Estimates, from a fitted model

# ML-estimated lattice constant a [nm]; ML-estimated atomic volume [Å³ per atom]; ML-estimated Young's modulus E [GPa]; ML-estimated maximum zone-centre phonon frequency [cm⁻¹]
La₂Ti₂Sb₂N₃ (I4/mmm), 0.4007 18.76 130 625
SbPd₅Ho₂ (I4/mmm), 0.6300 17.96 120 214
Mn0.8Co2.2Al (P63/mmc), 0.5948 11.93 235 361
Ni2Mo3S0.03O7.97 (P63mc), 0.5630 10.63 161 817
Ag₂Hg₀.₇Cd₀.₃I₄ (silver mercury cadmium iodide) (I4̄), 0.738 36.2 14.5 154
intermetallic Be₀.₉₅Zn₀.₀₅Au (P2₁3), 0.6161 12.86 140 503
FeMnSi₃ (iron manganese silicide) (I4mm), 0.4762 12.20 298 496
Ba₂GeSe₂S₂ (I4/mmm), 0.786 29.0 42.2 394
Zn3Fe (I4/mmm), 0.3846 13.50 138 249
KN₀.₉₂Br₀.₀₈O₃ (R3̄c), 0.762 15.72 21.4 1375
Na0.1Ag0.9GaSe2 (I-42d), 0.6162 24.4 44.8 266
Ce₂CdSi₂ (cerium cadmium silicide) (P4/mbm), 0.723 24.0 109 327
BaMg4 (P63/mmc), 0.748 30.3 40.2 260
intermetallic AlLa₂Pt₉ (P6/mmm), 0.4901 17.61 189 264
intermetallic HoZn₂Rh₂ (I4/mmm), 0.4089 16.83 113 240
NaSn₂As₃O₁₂ (R3̄), 0.907 13.84 98 989
SmIr₆Si₄ (samarium iridium silicide) (P6̄m2), 0.730 14.74 286 455
intermetallic NaAgMn (P4/nmm), 0.4572 21.4 43.0 222
NdRu4As12 (Im-3), 0.848 18.07 179 302
AgSrFe2F7 (Fd-3m), 0.832 13.77 68 510
intermetallic Au₀.₁Pd₀.₉ (Fm3̄m), 0.751 14.96 141 212
intermetallic Nb₀.₉Mg₀.₁ (Im3̄m), 0.669 18.21 99 269
EuRh₃.₉₈Zn₀.₀₂Sb₁₀Sn₂ (Im3̄), 0.954 23.8 118 235
Ca0.97Mg0.03B0.97NiN0.94 (P4/nmm), 0.3621 12.23 175 1211
NaLuCl₄ (sodium lutetium chloride) (I4₁/a), 0.803 26.1 24.8 274
intermetallic ZrPd₂Sc₂ (I4/mmm), 0.3727 19.19 97 240
intermetallic Bi₅Ce₃Ti (P6₃/mcm), 1.007 28.6 71 200
Fe₁.₇₇Ni₀.₉₀₂₄Pd₀.₀₅₇₆Ru₀.₂₇P (I4̄), 0.987 11.72 188 414
NaMg₄Os₂H₁₃ (sodium magnesium osmium hydride) (P6₃/mmc), 0.5464 9.47 97 1810
K₂Ti₃NF₁₂ (R3̄m), 0.761 14.12 52 874
Li₁₂Ca₃Si₄ (lithium calcium silicide) (I4̄3d), 0.936 18.43 55 418
Dy4HgRh (F-43m), 1.345 25.6 74 178